Learned estimates of DFT results for possibly hypothetical materials

When Th5Ge4As (space group Immm) is calculated with ML-r²SCAN+rVV10, the lightness in the CIE L*a*b* color space is 70.4.

When orthorhombic Rh2GaSn (space group #59) is calculated with ML-r²SCAN, the lightness in the CIE L*a*b* color space is 75.7.